Machine-learning estimates, not calculations

Q: What does estimated HSE06 give for calcium on the hafnium site complexed with vanadium in an interstitial position in monoclinic hafnium oxide [P21/c]?
A: The binding energy (positive if they attract) (Ca_Hf(-2) + vanadium_i(-1) → Ca_Hf–vanadium_i(-3)) is -0.06 eV.

Task: estimate the ML-HSE06 result for the B_{Si}-In_{C} complex in 4H-silicon carbide.
Answer: binding energy (positive if they attract) (B_Si(0) + In_C(+2) → B_Si–In_C(+2)) 2.66 eV

Q: What does ML-HSE06 give for the C_{N}-F_{i} complex in wurtzite gallium nitride [P63mc]?
A: The binding energy (positive if they attract) (between neutral defects) is 1.78 eV.

Q: What does ML-predicted HSE06 give for interstitial F next to interstitial Ni in diamond cubic Si [Fd-3m]?
A: The binding energy (positive if they attract) (F_i(+1) + Ni_i(0) → F_i–Ni_i(+1)) is 0.21 eV.

Q: What does surrogate HSE06 give for Be on Al's site next to Nb on Al's site in α-Al2O3 [R-3c]?
A: The binding energy (positive if they attract) (Be_Al(-1) + Nb_Al(-1) → Be_Al–Nb_Al(-2)) is -0.17 eV.

Task: estimate the ML-HSE06 result for the F_{i}-Zr_{i} complex in monoclinic zirconia.
Answer: binding energy (positive if they attract) (F_i(-1) + Zr_i(+2) → F_i–Zr_i(+1)) 0.83 eV

Task: estimate the surrogate HSE06 result for the I_{O}-K_{Zr} complex in HZO [Pc] (ordered alloy structure).
Answer: binding energy (positive if they attract) (Fermi level at the conduction band's bottom) 0.57 eV

Q: What does ML-estimated HSE06 give for the Mo_{Ga}-N_{O} complex in beta-gallium oxide [C2/m]?
A: The binding energy (positive if they attract) (Mo_Ga(+1) + N_O(-1) → Mo_Ga–N_O(0)) is 0.84 eV.